Rough figures, taken from calculations and perturbed at random

Q: What does approximate HSE06 give for V$_{\mathrm{Se}}$-mediated N$_{\mathrm{Se}}$ diffusion in bulk 2H-Se$_{2}$W (q = +1)?
A: The migration barrier (within the (0 0 1) plane) is 3.43 eV.

Task: estimate the approximate HSE06 result for the (V$_{\mathrm{Ti}}$ + Nb$_{\mathrm{Ti}}$) complex in anatase O$_{2}$Ti in I4$_{1}$/amd (remark: the host may rearrange around Nb_Ti–v_Ti(+1)).
Answer: transition level below conduction band (+1/-3) 1.72 eV

Q: What does approximate HSE06 give for Cl on O's site next to N on O's site in monoclinic ZrO2 in P21/c (remark: Cl_O–N_O(+6) may not be converged; Cl_O–N_O(+5) may not be converged)?
A: The transition level above valence band (+6/+5) is 0.81 eV.

Q: What does approximate HSE06 give for Sb on Si's site next to a vacancy of Si in zinc-blende SiGe in F-43m (an ordered alloy) (remark: Sb_Si–v_Si(-1) can rearrange into a lower defect; Sb_Si–v_Si(-2) can rearrange into a lower defect; Sb_Si–v_Si can rearrange into a lower defect)?
A: The transition level above valence band (-1/-2) is 1.34 eV.

Task: estimate the approximate HSE06 result for N on O's site next to Si on Hf's site in HfO2 in Pca21 (remark: some electrons of N_O–Si_Hf(-3) may be the host's own; N_O–Si_Hf(-6) may not be converged; some electrons of N_O–Si_Hf(-6) may be the host's own).
Answer: transition level above valence band (-3/-6) 5.92 eV

Q: What does approximate HSE06 give for germanium interstitial migration in cuprite Cu$_{2}$O (q = 0) (remark: The lowest form's or the saddle's largest moves, in the smaller cell and then in HSE06, add up to over 0.8 Å, so HSE06's value is less sure)?
A: The migration barrier (in all three dimensions) is 0.84 eV.

Task: estimate the approximate HSE06 result for the (V$_{\mathrm{Y}}$ + Hf$_{\mathrm{Y}}$) complex in C-type O$_{3}$Y$_{2}$.
Answer: binding energy (positive if they attract) (between neutral defects) 3.55 eV

Task: estimate the approximate HSE06 result for the (Mg$_{\mathrm{Ga}}$ + Mg$_{\mathrm{Ga}}$) complex in 3C-GaP.
Answer: binding energy (positive if they attract) (Mg_Ga(-1) + Mg_Ga(-1) + h⁺ → Mg_Ga–Mg_Ga(-1)) -0.02 eV

Q: What does approximate HSE06 give for chromium interstitial migration in zinc-blende InP (q = +1, unpaired electrons: 5)?
A: The migration barrier (in all three dimensions) is 0.84 eV.

Task: estimate the approximate HSE06 result for the (As$_{\mathrm{Te}}$ + Ag$_{\mathrm{Cd}}$) complex in sphalerite-type CdTe (remark: the host may rearrange around Ag_Cd–As_Te(0)).
Answer: transition level above valence band (+2/0) 0.74 eV

Q: What does approximate HSE06 give for the (Te$_{\mathrm{As}}$ + Be$_{\mathrm{Ga}}$) complex in CuAu-I ordered In$_{0.5}$Ga$_{0.5}$As in P-4m2 (compositionally ordered alloy)?
A: The binding energy (positive if they attract) (Fermi level at the conduction band's bottom) is 0.57 eV.

Task: estimate the approximate HSE06 result for the (Sn$_{\mathrm{In}}$ + Sn$_{\mathrm{In}}$) complex in bixbyite In$_{2}$O$_{3}$ in Ia-3.
Answer: binding energy (positive if they attract) (between neutral defects) 0.05 eV

Task: estimate the approximate HSE06 result for the (C$_{\mathrm{O}}$ + B$_{\mathrm{Si}}$) complex in alpha-quartz O$_{2}$Si.
Answer: binding energy (positive if they attract) (B_Si(-1) + C_O(-1) → B_Si–C_O(-2)) -1.16 eV

Task: estimate the approximate r2SCAN result for V$_{\mathrm{Cu}}$-mediated Ta$_{\mathrm{Cu}}$ diffusion in fcc Cu.
Answer: migration barrier (in all three dimensions) 0.56 eV

Task: estimate the approximate HSE06 result for the (V$_{\mathrm{Ga}}$ + In$_{\mathrm{Ga}}$) complex in ZB AsGa (remark: In_Ga–v_Ga can rearrange into a lower defect).
Answer: transition level above valence band (-2/-3) 1.15 eV

Q: What does approximate HSE06 give for the (O$_{\mathrm{i}}$ + Al$_{\mathrm{Zn}}$) complex in GaInO$_{4}$Zn in P2/m (compositionally ordered alloy)?
A: The binding energy (positive if they attract) (between neutral defects) is 1.08 eV.